Within ML-DFT-r2SCAN, the Al-Li-Sn compound Al₂Li₅Sn₄ (I-43m, no. 217) is found to have a bulk elastic modulus of 39.5 GPa. Within ML-r2SCAN+rVV10, KNaThCl₆ (potassium sodium thorium chloride) (P-31c, no. 163) is found to have a hole effective mass of 15.1 mₑ. a film of hexagonal YSi₂(10-10) on cubic GaAs(110) was studied in ML-r2SCAN+rVV10 with HSE06 band edges (remark: this method failed a lab check), where its n-type Schottky barrier height equals 0.67 eV. Cs₃Mn₂Br₇ (cesium manganese bromide) (I4/mmm, no. 139) was studied in ML-DFT-HSE06, where its high-frequency dielectric constant equals 3.16. monolayer PtS2 on CuZn(110) was studied in ML-r2SCAN+rVV10 with HSE06 band edges (remark: this method failed a lab check), where its n-type Schottky barrier height equals 1.01 eV. Within ML-r2SCAN+rVV10, Zn7B4O13 (C2/c) is found to have an average electron effective mass of 0.45 mₑ. Within ML-DFT-r2SCAN, CuAlGe2S6 (C2/c) is found to have an α_V/3 at 300 K of 11.4 10⁻⁶/K. the junction between Sn₀.₀₉₃₇₅Ge₀.₉₀₆₂₅ and InAs on a (001) InP substrate was studied in ML-HSE06 + spin-orbit coupling (remark: this method failed a lab check), where its barrier height for electrons going from Ge₀.₉₀₆₂₅Sn₀.₀₉₃₇₅ to InAs equals -0.22 eV. Within ML-DFT-r2SCAN, the Eu-Mg-Ga-Ag compound EuMg₃Ga₂Ag₇ (C2/m, no. 12) is found to have an enthalpy of formation of -0.20 eV/atom. Within ML-DFT-HSE06, O-site F in bismuth selenite (P2₁/c, no. 14) (remark: further charges may be stable) is found to have a (+1/0) level relative to the valence band maximum of 2.50 eV. rocksaline WMgN₂ was studied in ML-r2SCAN, quasi-harmonic to first order, where its mean linear thermal expansion coefficient at 300 K from r2SCAN equals 5.2 10⁻⁶/K. a bilayer of GeO was studied in ML-r2SCAN+rVV10 (remark: this method failed a lab check), where its work of separation equals 0.439 J/m^2. Cd₂OS (Cmc2₁, no. 36) was studied in ML-DFT-r2SCAN, where its α_V/3 at 300 K equals 4.7 10⁻⁶/K. Within ML-r2SCAN+rVV10 with HSE06 band edges, Tl(0001) on In2O3(11−20) (corundum structure) is found to have an n-type Schottky barrier height of -0.57 eV. Within ML-DFT-r2SCAN, LiSi₂P₃ (C2/c, no. 15) is found to have a hole effective mass of 0.76 mₑ. A Ru self-interstitial in LiMg₂RuH₇ (lithium magnesium ruthenium hydride) (P6₃/mmc, no. 194) was studied in ML-DFT-HSE06 (remark: further charges may be stable), where its (+1/0) level relative to the valence band maximum equals 3.37 eV.